Surrogate-model predictions

1. Ce(001) on top of Al-terminated Ta2AlC(0001): ML-predicted r²SCAN+rVV10 (remark: this method has passed no lab check, and failed one on pairs that react) work of separation 2.73 J/m²
2. Pm-3m HoHg(100) on Pbca HfO2(010): ML-predicted r²SCAN+rVV10 (remark: this method failed a lab check: work of separation) work of separation 2.89 J/m²
3. fcc Au(110)/spinel Mg2GeO4(111) interface: ML-predicted r²SCAN+rVV10 (remark: this method failed a lab check: work of separation) work of separation 1.49 J/m²
4. cubic SiGe(110)/antifluorite Na2O(110) interface: ML-predicted r²SCAN+rVV10 work of separation 2.01 J/m²
5. monoclinic AlNbO4(20-1)/trigonal Te(10-10) interface: ML-predicted r²SCAN+rVV10 work of separation 0.29 J/m²
6. orthorhombic NbB(010)/trigonal IrGe4(0001) interface: ML-predicted r²SCAN+rVV10 work of separation 3.76 J/m²
7. tetragonal AgAlSe2(110)/rhombohedral RbTmO2(0001) interface: ML-predicted r²SCAN+rVV10 work of separation 0.24 J/m²
8. rhombohedral CuRhO2(10-14)/tetragonal LuVO4(100) interface: ML-predicted r²SCAN+rVV10 work of separation 0.78 J/m²
9. TaN(10-11) [P-62m]/orthorhombic KAuO2(001) interface: ML-predicted r²SCAN+rVV10 (remark: this method failed a lab check: work of separation) work of separation 0.39 J/m²
10. V(110) on YAlO3(100) (orthorhombic perovskite structure): ML-predicted r²SCAN+rVV10 (remark: this method failed a lab check: a work of adhesion's change between two substrates) work of separation 2.33 J/m²
11. hexagonal Ti5Si3(10-10)/cubic CdS(110) interface: ML-predicted r²SCAN+rVV10 (remark: this method failed a lab check: work of separation) work of separation 2.51 J/m²
12. orthorhombic KO(010)/cubic CdSe(110) interface: ML-predicted r²SCAN+rVV10 work of separation 0.36 J/m²
13. cubic Ba3SnO(110)/hexagonal YCu5(10-10) interface: ML-predicted r²SCAN+rVV10 work of separation 1.18 J/m²
14. cubic CdF2(111)/orthorhombic InGaN2(010) [wurtzite (10-10)] interface: ML-predicted r²SCAN+rVV10 work of separation 1.24 J/m²
15. loellingite FeAs2(010)/trigonal La2O3(0001) interface: ML-predicted r²SCAN+rVV10 work of separation 0.64 J/m²
16. Ru(0001) on ZrO2(210) (polar orthorhombic hafnia structure): ML-predicted r²SCAN+rVV10 (remark: this method failed a lab check: a work of adhesion's change between two substrates) work of separation 1.37 J/m²
17. hexagonal VB2(10-12)/tetragonal CdZnTe2(100) [zincblende (110)] interface: ML-predicted r²SCAN+rVV10 (remark: this method failed a lab check: work of separation) work of separation 1.57 J/m²
18. cubic HfN(100)/cubic InP(110) interface: ML-predicted r²SCAN+rVV10 (remark: this method failed a lab check: work of separation) work of separation 1.35 J/m²
19. Pnma TiSi(001) on Pm-3m NdCd(110): ML-predicted r²SCAN+rVV10 work of separation 2.24 J/m²
20. tetragonal Ta5Si3(211)/bcc V(110) interface: ML-predicted r²SCAN+rVV10 work of separation 4.52 J/m²
21. orthorhombic Ag3Sn(100)/cubic CsBr(110) interface: ML-predicted r²SCAN+rVV10 (remark: this method failed a lab check: work of separation) work of separation 0.35 J/m²
22. double perovskite Ca3WO6(10-1)/trigonal Si3N4(10-10) interface: ML-predicted r²SCAN+rVV10 work of separation 3.43 J/m²
23. P6/mmm CoSn(0001) on Cmce Ba2PdF6(100): ML-predicted r²SCAN+rVV10 (remark: this method failed a lab check: work of separation) work of separation 0.81 J/m²
24. cubic Ni3Ge(100)/tetragonal CaO2(001) interface: ML-predicted r²SCAN+rVV10 (remark: this method failed a lab check: work of separation) work of separation 4.21 J/m²
25. P63/mmc Tm(0001) on P63/mmc Sr(0001): ML-predicted r²SCAN+rVV10 work of separation 1.5 J/m²
26. P4/mmm FePt(100) on P63/mmc Pm(0001): ML-predicted r²SCAN+rVV10 work of separation 4.32 J/m²
27. B2 TbMg(111)/hexagonal La10Si8O3(10-10) interface: ML-predicted r²SCAN+rVV10 work of separation 1.69 J/m²
28. orthorhombic SrSn(111)/tetragonal WSi2(001) interface: ML-predicted r²SCAN+rVV10 work of separation 1.73 J/m²
29. Pnma CoB(110) on F-43m InP(100): ML-predicted r²SCAN+rVV10 (remark: this method failed a lab check: work of separation) work of separation 3.04 J/m²
30. Pm-3m Ti3AlN(111) on P41212 SiO2(101): ML-predicted r²SCAN+rVV10 (remark: this method failed a lab check: work of separation) work of separation 2.94 J/m²
31. CsCl-type HoHg(111)/tetragonal AgInSe2(110) interface: ML-predicted r²SCAN+rVV10 (remark: this method failed a lab check: work of separation) work of separation 2.3 J/m²
32. orthorhombic Ni3B(010)/rock-salt LiI(100) interface: ML-predicted r²SCAN+rVV10 (remark: this method failed a lab check: work of separation) work of separation 1.3 J/m²